Estimated by a model fitted to DFT

## Co2MnSi(110) on top of Bi3Se4(0001)
estimated r2SCAN+rVV10 results
interfacial work of separation: 1.43 J/m²

## V3B2(110) on top of NiFe2O4(100) [spinel (110)]
estimated r2SCAN+rVV10 results
remark: this method failed a lab check: work of separation
interfacial work of separation: 3.83 J/m²

## CuRhO2(10-11) on top of MgO(100)
estimated r2SCAN+rVV10 results
interfacial work of separation: 1 J/m²

## Zr(0001) on top of Pt2Ge3(100)
estimated r2SCAN+rVV10 results
interfacial work of separation: 3.82 J/m²

## Zr3Te(100) on top of Ir2P(110)
estimated r2SCAN+rVV10 results
interfacial work of separation: 4.18 J/m²

## V2GaC(0001) on top of NdZn(110)
estimated r2SCAN+rVV10 results
interfacial work of separation: 3.21 J/m²

## TaSi2(0001) on top of Sb(0001)
estimated r2SCAN+rVV10 results
interfacial work of separation: 1.29 J/m²

## InSe(0001) (P6_3/mmc) on top of Ge2As2Te5(0001)
estimated r2SCAN+rVV10 results
interfacial work of separation: 0.27 J/m²

## Ir(001)/B-terminated rhombohedral MoB2-type MoB2(0001) stack
estimated r2SCAN+rVV10 results
remark: this method has passed no lab check, and failed one on pairs that react
interfacial work of separation: 4.98 J/m²

## Zn(0001) on NiSi2(111) (fluorite structure)
estimated r2SCAN+rVV10 results
remark: this method has passed no lab check, and failed one on pairs that react
interfacial work of separation: 1.65 J/m²

## Ti(0001)/rutile-type IrO2(110) stack
estimated r2SCAN+rVV10 results
remark: this method has passed no lab check, and failed one on pairs that react
interfacial work of separation: 6.88 J/m²

## GeSe(001) on top of CaMg2As2(0001)
estimated r2SCAN+rVV10 results
interfacial work of separation: 0.4 J/m²

## Fm-3m Al(110) on R-3m KSmS2(0001)
estimated r2SCAN+rVV10 results
remark: this method failed a lab check: work of separation
interfacial work of separation: 0.2 J/m²

## P63/mcm Sc5Ge3(0001) on P63/mcm Zr5Al3C(0001)
estimated r2SCAN+rVV10 results
interfacial work of separation: 3.78 J/m²

## Pm-3m YZn(110) on Pn-3m Cu2O(110)
estimated r2SCAN+rVV10 results
remark: this method failed a lab check: work of separation
interfacial work of separation: 2.9 J/m²

## RuAl(110) on Si-ended La2SiO5(010) (X1 oxyorthosilicate structure)
estimated r2SCAN+rVV10 results
remark: this method failed a lab check: a work of adhesion's change between two substrates
interfacial work of separation: 1.04 J/m²

## La2O2S(0001) on top of TlBiS2(0001)
estimated r2SCAN+rVV10 results
interfacial work of separation: 0.29 J/m²

## Bi3Se4(0001) on top of PtGe(001)
estimated r2SCAN+rVV10 results
interfacial work of separation: 0.94 J/m²

## Pnma Sb2S3(100) on Pnma YCrO3(001)
estimated r2SCAN+rVV10 results
interfacial work of separation: 0.76 J/m²

## Nb2B3(010) on top of YAg(110)
estimated r2SCAN+rVV10 results
interfacial work of separation: 2.9 J/m²

## HfSiS(001) on top of LaMg3(100)
estimated r2SCAN+rVV10 results
interfacial work of separation: 1.13 J/m²

## Cmmm Nb5B6(010) on P4/mmm CoPt(001)
estimated r2SCAN+rVV10 results
interfacial work of separation: 4.54 J/m²

## Pnma IrSi(010) on Fm-3m PtSn2(110)
estimated r2SCAN+rVV10 results
interfacial work of separation: 2.28 J/m²

## Pbcn Mo2C(101) on Pm-3m SmRh(100)
estimated r2SCAN+rVV10 results
interfacial work of separation: 4.4 J/m²

## ZnAs(010) on top of SrTiO3(110)
estimated r2SCAN+rVV10 results
interfacial work of separation: 0.73 J/m²

## Pm-3m Sc3InN(110) on Fd-3m LiZn(100)
estimated r2SCAN+rVV10 results
interfacial work of separation: 2.16 J/m²

## Sc(0001) on TiSi2(001) (C49 structure)
estimated r2SCAN+rVV10 results
remark: this method has passed no lab check, and failed one on pairs that react
interfacial work of separation: 3.53 J/m²

## CaF2(111) on top of CaMoO4(112)
estimated r2SCAN+rVV10 results
interfacial work of separation: 0.72 J/m²

## Ni3Sn4(100) on top of SnO(001)
estimated r2SCAN+rVV10 results
remark: this method failed a lab check: work of separation
interfacial work of separation: 1.17 J/m²

## TiW(111) [bcc (111)] on top of AuSn4(001)
estimated r2SCAN+rVV10 results
interfacial work of separation: 3.24 J/m²

## RbLaSe2(0001) on top of BaSi2O5(100)
estimated r2SCAN+rVV10 results
interfacial work of separation: 0.85 J/m²

## TbHg(111) on top of Li3As(0001)
estimated r2SCAN+rVV10 results
remark: this method failed a lab check: work of separation
interfacial work of separation: 1.28 J/m²